Calculated results with some random noise added

| Crystal | Symmetry | System | Method | Remark | Result |
|---|---|---|---|---|---|
| 2H-WSe2 | P63/mmc | Cl on Se's site next to interstitial H | approximate HSE06 | - | binding energy (positive if they attract) (Cl_Se(+1) + H_i(0) → Cl_Se–H_i(+1)) 0.15 eV |
| hafnon, HfSiO4 | - | nearest-neighbor pair of a missing O atom and an Y atom occupying a Hf site | approximate HSE06 | - | fixed-charge binding energy for Y_Hf(-1) + v_O(-2) → Y_Hf–v_O(-3) -1 eV |
| wurtzite AlN | - | O replacing a N atom paired with the N vacancy | approximate HSE06 | - | energy released by the reaction O_N(+1) + v_N(-1) → O_N–v_N(0) 0.84 eV |
| cubic Sc2O3 | Ia-3 | N on the O site next to Si at a Sc site | approximate HSE06 | - | binding energy for N_O(+2) + Si_Sc(+1) → N_O–Si_Sc(+3) 0.69 eV |
| α-GaN | - | Cd_Ga-In_Ga complex | approximate HSE06 | - | binding energy of the complex formed via Cd_Ga(+1) + In_Ga(0) → Cd_Ga–In_Ga(+1) -0.14 eV |
| HfO2 | Pca21 | one Y atom in place of a host Hf atom and one Ta atom in place of a host Hf atom on neighbouring sites | approximate HSE06 | - | stabilization energy of the pair in Ta_Hf(+1) + Y_Hf(-1) → Ta_Hf–Y_Hf(0) 0.19 eV |
| cuprite (Cu2O) | - | nearest-neighbour pair of H at an interstitial site and substitutional Zn on the Cu site | approximate HSE06 | - | defect-pair binding energy for Zn_Cu(+1) + H_i(0) → Zn_Cu–H_i(+1) 0.04 eV |
| HfZrO4 | Pc | complex of Ta at a Hf site and an O vacancy, an ordered alloy | approximate HSE06 | - | complex binding energy, Ta_Hf(-1) + v_O(0) → Ta_Hf–v_O(-1) 0.67 eV |
| β-Ga2O3 | C2/m | substitutional Sn on the Ga site with Li occupying one Ga site as its nearest neighbour | approximate HSE06 | - | binding energy (positive if they attract) (Li_Ga(+1) + Sn_Ga(+1) → Li_Ga–Sn_Ga(+2)) 0.18 eV |
| periclase (MgO) | - | F occupying one O site in the first coordination shell of a single B atom replacing Mg | approximate HSE06 | B_Mg–F_O can rearrange into a lower defect; some electrons of B_Mg(-2) may be the host's own | charge-conserving binding energy for B_Mg(-2) + F_O(+1) → B_Mg–F_O(-1) 1.74 eV |
| c-Si | - | nearest-neighbour pair of a single P atom replacing Si and the P_Si substitutional defect | approximate HSE06 | - | charge-neutral pair binding energy 0.43 eV |
| zinc-blende AlAs | F-43m | substitutional oxygen on the arsenic sublattice beside oxygen at an arsenic site | approximate HSE06 | the host may rearrange around O_As–O_As(0) | neutral binding energy 1.44 eV |
| beta-Si3N4 | - | B-on-Si substitution adjacent to the V_N defect | approximate HSE06 | - | fixed-charge binding energy (q = +2) 3.95 eV |
| hexagonal La2O3 | - | F on O's site next to a vacancy of La | approximate HSE06 | F_O–v_La can rearrange into a lower defect | binding energy of the -2 complex 0.65 eV |
| theta-Al2O3 | - | complex of substitutional Hf on the Al site and Hf on the Al sublattice at nearest-neighbour separation | approximate HSE06 | - | fixed-charge binding energy (q = 0) 1.06 eV |
| 4H-SiC | P63mc | Al_Si-H_i pair | approximate HSE06 | - | binding energy of the neutral pair 3.61 eV |